Crystal & Symmetry & Theory & Bare plasma frequency ωpl [eV] \\
\hline
Cd2Ni3Ir & R-3m & ML-r²SCAN & 4.08 \\
cubic MgCo₄Sn & F4̄3m & ML-r²SCAN & 4.92 \\